Machine-learning estimates, not calculations

At the estimated r²SCAN+rVV10 level, a film of TmIn3(110) [Pm-3m] on TaAs2(10-1) [C2/m] shows a W_sep of 1.68 J/m².
According to estimated r²SCAN+rVV10, a film of InTe(111) [Fm-3m] on WSi2(101) [I4/mmm] has a W_sep of 1.28 J/m².
At the estimated r²SCAN+rVV10 level, a film of NiSb2(010) [Pnnm] on Ni3N(11-21) [P6_322] shows a W_sep of 2.06 J/m².
According to estimated r²SCAN+rVV10, the interface between Ta(110) and WB(112) (α-MoB type) (remark: this method has passed no lab check, and failed one on pairs that react) has a W_sep of 5.23 J/m².